orthorhombic Ca2RhZn (Amm2); ML-r²SCAN; plasma frequency: 3.8 eV
non-crystalline In20Ti18Te62; ML-r²SCAN (remark: a learned potential made the glass); total dielectric constant (electronic + ionic): 24
triclinic La3Al3ZnGa2N8 (P1); ML-r²SCAN (remark: without LO-TO splitting); maximum zone-center phonon frequency (no LO-TO splitting): 746 1/cm
roterbärite (BiCuPdSe3), point defect Ni_Cu; ML-r²SCAN with HSE06 band edges (remark: further charges may be stable); charge-state transition level (+1/0) referenced to the VBM: 0.6 eV
hexagonal Ba2AuSi (P-6m2); ML-r²SCAN; resistivity ρ at 300 K: 99 uOhm cm
triclinic C18H9InBrF2P3 (P-1); ML-HSE06; predicted band gap: 3.4 eV
monoclinic OsPTe (P21/c); ML-r²SCAN; static relative permittivity: 26
KCl(100) on top of CuAl2(110); ML-r²SCAN+rVV10 (remark: this method failed a lab check); ideal work of separation: 0.4 J/m^2